Estimates, from a fitted model

Columns: ML-estimated Debye temperature [kelvin]; ML-estimated volume per atom V₀ [Å³]
MgNaP: 432 21.4
SrPtP: 259 21.8
PbRhSb3: 205 24.9
Ho11Pd4I9: 159 30.1
Nb0.96Te2V0.04: 184 26.1
CeTlCu4: 246 16.64
MgCo3Au: 312 13.79
Tb2W: 185 25.2
LaPt0.2Si1.8: 364 21.6
MgCu4Zr: 357 14.55
Ba3InO4F: 287 18.22
Ti2GaO (P6_3/mmc, no. 194): 471 13.04
Ho2Al3B: 384 18.72
Nb2NGa: 446 13.78
C2As3 (Cmce, no. 64): 193 20.7
Fe0.44Ni0.56: 422 11.50
Tm3ScFeS7: 291 20.6
Sr0.8Ce0.2PtIn: 199 24.0
Si2Ni0.75Co0.25 (Fm-3m, no. 225): 525 12.99
Ca6CdSnGe4: 295 26.1
K4CaCd3Sn3: 177 34.1
DyTlIr: 190 21.2
SPtNi3: 299 12.53
Ag2As2F2OTi2: 255 15.21
Mn2Si4O: 601 12.71
Au0.51Pd0.49Te2: 185 25.8
Tl2Se3: 125 28.1
Sc5Rh2Ge4: 381 18.03
SmSi2Ni (Cmcm, no. 63): 443 16.72
CeFeSi3: 427 16.57
Ce3Se4Pt3: 216 22.9
Os0.95Ru0.05 (P6_3/mmc, no. 194): 474 13.98